Task: estimate the ML-HSE06 + SOC result for the Ga0.375Al0.625N/In0.25Al0.375Ga0.375N interface, coherently strained to (0001)-oriented In0.125Ga0.875N.
Answer: predicted energy gap of In0.25Al0.375Ga0.375N 3.02 eV

Task: estimate the ML-HSE06 + SOC result for the In0.375Ga0.625As0.8125Sb0.1875/In0.3125Al0.6875As0.25Sb0.75 interface, coherently strained to (001)-oriented InAs0.25P0.75.
Answer: predicted energy gap of In0.3125Al0.6875As0.25Sb0.75 1.16 eV

Task: estimate the ML-HSE06 + SOC result for In0.875Al0.125As/In0.75Al0.25As0.25P0.75 on ZnSe0.25Te0.75(001).
Answer: predicted energy gap of In0.75Al0.25As0.25P0.75 1.42 eV

Task: estimate the ML-HSE06 + SOC result for GaAs/In0.0625Al0.875Ga0.0625P on GaAs(001).
Answer: predicted energy gap of In0.0625Al0.875Ga0.0625P 1.91 eV

Q: What does ML-HSE06 + SOC give for Si0.125Ge0.875/Si0.96875Sn0.03125 on Si0.5625Ge0.4375(110)?
A: The predicted energy gap of Si0.96875Sn0.03125 is 0.97 eV.

Q: What does ML-HSE06 + SOC give for AlP/In0.5Ga0.5As on InP(001)?
A: The predicted energy gap of In0.5Ga0.5As is 0.65 eV.

Task: estimate the ML-HSE06 + SOC result for the indium arsenide/Al0.5625In0.4375Sb interface, coherently strained to (001)-oriented InP.
Answer: predicted energy gap of In0.4375Al0.5625Sb 0.77 eV

Task: estimate the ML-HSE06 + SOC result for the aluminum arsenide/In0.625Al0.25Ga0.125P interface, coherently strained to (001)-oriented GaAs.
Answer: predicted energy gap of In0.625Al0.25Ga0.125P 2.11 eV

Task: estimate the ML-HSE06 + SOC result for the In0.125Ga0.875As0.1875Sb0.8125/Al0.1875In0.8125As interface, coherently strained to (001)-oriented AlAs.
Answer: predicted energy gap of In0.8125Al0.1875As 0.79 eV

Task: estimate the ML-HSE06 + SOC result for the Al0.625In0.375As/MgSe0.1875S0.8125 interface, coherently strained to (001)-oriented GaSb.
Answer: predicted energy gap of MgS0.8125Se0.1875 3.25 eV

Task: estimate the ML-HSE06 + SOC result for the germanium/Zn0.1875Mg0.8125S0.875Se0.125 interface, coherently strained to (110)-oriented GaAs.
Answer: predicted energy gap of Zn0.1875Mg0.8125S0.875Se0.125 3.99 eV

Task: estimate the ML-HSE06 + SOC result for the Zn0.875Mg0.125O/aluminum nitride interface, coherently strained to (0001)-oriented GaN.
Answer: predicted energy gap of AlN 4.81 eV